These calculated values have been blurred a little, so none is exact.

The band offset CBM(K2O) − CBM(YF3) obtained with approximate r2SCAN+rVV10 with HSE06 band edges for a cubic K2O(110)/orthorhombic YF3(010) heterostructure is about -3.00 eV.
Entry for wide sample 2 of the Si0.5Ge0.5/amorphous Ti0.50(Si,Ge)0.50 junction with Ge replaced by P at site 7 of atomic plane 1 (neighbour shell of 3 Ti, 1 Ge and 2 Si): approximate HSE06 (VASP, unrelaxed) segregation energy with respect to a bulk site = about -1.1 eV.
Entry for a silver substitutional on zinc paired with a tin substitutional on zinc in wurtzite zinc oxide (P63mc): approximate hybrid DFT (HSE06) E_bind for (Ag_Zn–Sn_Zn)⁺ from Ag_Zn⁻ + Sn_Zn²⁺ (energy released on pairing) = 1.1 eV.
Turning to B for Si in plane 3 (site 1, with 2 Ge and 2 Si as neighbours) at a contact of amorphous Ti0.50(Si,Ge)0.50 on Si0.5Ge0.5, sample 1, the approximate r2SCAN (VASP, relaxed) segregation energy with respect to a bulk site amounts to -0.14 eV.
Approximate DFT (r2SCAN) predicts the E(2+/0) - E_VBM for an oxygen substitutional on nitrogen paired with the fluorine interstitial in α-gallium nitride (remark: O_N–F_i(+2) can rearrange into a lower defect) to be about -0.54 eV.
The unrelaxed W_sep for 1L-α-In2Se3 (tetrahedral In down) contacted by V(110) (remark: the sheet didn't stay whole), according to approximate r2SCAN+rVV10, is about 5.37 J m⁻².
Our approximate hybrid DFT (HSE06) estimate of the E(-/2-) - E_VBM for an arsenic substitutional on nitrogen paired with a vacancy on the gallium sublattice in wurtzite gallium nitride (P63mc) (remark: As_N–v_Ga can rearrange into a lower defect) is 2.8 eV.
